{"compound": "MgAlSbTe", "space_group": "Cc", "method": "ML-HSEsol", "predicted band gap [eV]": 2.3}
{"compound": "amorphous ZrO2–crystalline Ru3Cd interface, interfacial oxygen 7 nm⁻²", "method": "ML-DFT (r2SCAN)", "remark": "a learned potential made the glass", "unrelaxed work of separation [J/m²]": 2.3}
{"compound": "Na3La2Ga2Tc3O8", "space_group": "R-3m", "system": "v_O migration, path: the easiest", "method": "ML-r2SCAN on a learned potential's paths", "migration barrier [eV]": 1.2}
{"compound": "Na2ZnGeSe4", "space_group": "Pc", "method": "ML-DFT (r2SCAN)", "energy of formation [eV per atom]": -0.9}
{"compound": "CaZn2Re3Pb6F30", "space_group": "P-1", "method": "ML-hybrid DFT (HSE06)", "predicted band gap [eV]": 3.3}
{"compound": "(0001) Hf3N4 surface", "space_group": "R-3m", "method": "ML-DFT (r2SCAN)", "ionization potential [eV]": 6.1}
{"compound": "amorphous Ta96Al4 oxide", "method": "ML-r2SCAN with HSE06's shift", "remark": "a learned potential made the glass; this method failed a lab check", "predicted Tauc gap [eV]": 4.7}
{"compound": "CsSmSiS4", "space_group": "P212121", "system": "fluorine incorporated on the sulfur sublattice, in the growth regime where the defect forms most readily", "method": "ML-r2SCAN+rVV10 with HSE06 band edges", "remark": "further charges may be stable", "formation energy with Fermi level in mid gap [eV]": 0.9}
{"compound": "SiGe(001) contacted by ScRh", "method": "ML-r2SCAN with HSE06 band edges", "remark": "this method failed a lab check", "electron barrier [eV]": 0.4}
{"compound": "CsKZn2Sb2", "space_group": "P-3m1", "method": "ML-r2SCAN+rVV10", "remark": "without LO-TO splitting", "top optical phonon [cm⁻¹]": 207}
{"compound": "Fe9SnHg2Se4S12", "space_group": "R-3m", "method": "ML-DFT (r2SCAN)", "plasma frequency [eV]": 1.1}
{"compound": "amorphous Ga–Si–Te–Se (6 at.% Ga, 17 at.% Si, 66 at.% Te and 11 at.% Se)", "method": "ML-r2SCAN+D3", "remark": "a learned potential made the glass", "formation energy [eV/atom]": -0.1}